Estimates from a network trained on simulations for known or invented materials (not simulated directly).

According to ML-r2SCAN+rVV10, 2L-TiTaTe4 (remark: this method failed a lab check) has a separation energy per unit area of 0.362 J/m^2. At the ML-r2SCAN+rVV10 level, amorphous Zr93Se7 oxide (remark: a learned potential made the glass) shows a modulus of elasticity in tension of 133 GPa.